Estimates, from a fitted model

compound | ML-estimated Vickers hardness H_V [GPa]
TaVSbPW | 7.4
CsGaW₂Se₂S₄ | 3.32
CoTe₁.₇₂₉₆Se₀.₁₅₀₄ | 4.20
In₅Pd₂ | 3.33
hexagonal Be₃Sc₂Ge₆S₁₈ (P6/mcc) | 3.50
Hf₀.₂₈Ti₀.₇₂B₂ | 24.6
Gd₂.₉₈₅Nd₀.₀₁₅Sc₁.₉₉₄Cr₀.₀₀₆Fe₃O₁₂ | 9.4
FeGaCu2 | 3.01